Estimated by a model fitted to DFT

4H-CSi, complex formed by Co substituting for Si and O substituting for Si by surrogate HSE06 hybrid DFT (remark: shallow levels aren't counted) => E(+/2+) - E_VBM 0.17 eV
m-O2Zr, complex formed by Ca substituting for Zr and a Zr vacancy by estimated HSE06 hybrid DFT (remark: shallow levels aren't counted) => E(2-/0) - E_VBM 1.53 eV
alpha-quartz O2Si, complex formed by F substituting for O and a Li interstitial by surrogate HSE06 hybrid DFT (remark: shallow levels aren't counted) => E(0/2+) - E_VBM 3.75 eV
monoclinic HfO2 [P21/c], Ti on Hf's site next to interstitial H by ML-HSE06 hybrid DFT (remark: shallow levels aren't counted) => E(0/+) - E_VBM 3.36 eV
cubic Cu2O [Pn-3m], complex formed by F substituting for O and Ti substituting for Cu by ML-HSE06 hybrid DFT (remark: shallow levels aren't counted) => E(0/+) - E_VBM 0.26 eV
wurtzite GaN [P63mc], Hf on Ga's site next to Li on Ga's site by ML-predicted HSE06 hybrid DFT (remark: shallow levels aren't counted) => E(0/+) - E_VBM 0.13 eV
molybdenite (MoS2) [P63/mmc], complex formed by F substituting for S and Na substituting for Mo by surrogate HSE06 hybrid DFT (remark: shallow levels aren't counted) => E(-/0) - E_VBM 0.36 eV
tetragonal SrTiO3 [I4/mcm], Be on Ti's site next to Cl on O's site by ML-predicted HSE06 hybrid DFT (remark: shallow levels aren't counted) => E(-/+) - E_VBM 0.84 eV
alpha-Al2O3 [R-3c], complex formed by Li substituting for Al and an Al vacancy by ML-predicted HSE06 hybrid DFT (remark: shallow levels aren't counted) => E(+/2+) - E_VBM 0.47 eV
cubic AsB [F-43m], complex formed by Si substituting for B and Sr substituting for B by surrogate HSE06 hybrid DFT (remark: shallow levels aren't counted) => E(0/+) - E_VBM 0.55 eV
C [Fd-3m], interstitial Co next to interstitial Cr by ML-predicted HSE06 hybrid DFT (remark: shallow levels aren't counted) => E(2+/3+) - E_VBM 0.39 eV
diamond cubic Si [Fd-3m], complex formed by a Co interstitial and a N interstitial by ML-HSE06 hybrid DFT (remark: shallow levels aren't counted) => E(0/+) - E_VBM 0.19 eV
cubic O3Sc2 [Ia-3], complex formed by B substituting for Sc and Cl substituting for O by ML-estimated HSE06 hybrid DFT (remark: shallow levels aren't counted) => E(-/0) - E_VBM 5.02 eV
wurtzite AlN [P63mc], vacancy of Al next to interstitial Na by ML-estimated HSE06 hybrid DFT (remark: shallow levels aren't counted) => E(0/+) - E_VBM 1.07 eV
zinc-blende AsGa, complex formed by Cl substituting for As and an As vacancy by estimated HSE06 hybrid DFT (remark: shallow levels aren't counted) => E(0/+) - E_VBM 1.14 eV
bixbyite In2O3, complex formed by an O vacancy and a F interstitial by estimated HSE06 hybrid DFT (remark: shallow levels aren't counted) => E(+/2+) - E_VBM 0.15 eV
β-Ga2O3, complex formed by Mg substituting for Ga and Na substituting for Ga by ML-estimated HSE06 hybrid DFT (remark: shallow levels aren't counted) => E(3-/2-) - E_VBM 2.08 eV
rutile TiO2 [P42/mnm], Ga on Ti's site next to interstitial C by ML-predicted HSE06 hybrid DFT (remark: shallow levels aren't counted) => E(3+/4+) - E_VBM 0.07 eV
rutile O2Sn, complex formed by Nb substituting for Sn and a N interstitial by ML-estimated HSE06 hybrid DFT (remark: shallow levels aren't counted) => E(+/2+) - E_VBM 1.48 eV
wurtzite BeO [P63mc], La on Be's site next to Nb on Be's site by ML-estimated HSE06 hybrid DFT (remark: shallow levels aren't counted) => E(2-/-) - E_VBM 8.15 eV
HfSiO4 [I41/amd], Mg on Si's site next to Na on Si's site by ML-estimated HSE06 hybrid DFT (remark: shallow levels aren't counted) => E(3-/2-) - E_VBM 2.25 eV
monoclinic GaInO4Zn [P2/m], complex formed by Be substituting for Ga and W substituting for Zn, ordered arrangement of the alloy atoms by ML-estimated HSE06 hybrid DFT (remark: shallow levels aren't counted) => E(+/2+) - E_VBM 2.46 eV
hexagonal La2O3 [P-3m1], complex formed by As substituting for La and Ge substituting for La by ML-estimated HSE06 hybrid DFT (remark: shallow levels aren't counted) => E(-/+) - E_VBM 3.34 eV
zinc-blende SZn, complex formed by Re substituting for Zn and a Be interstitial by surrogate HSE06 hybrid DFT (remark: shallow levels aren't counted) => E(+/2+) - E_VBM 1.88 eV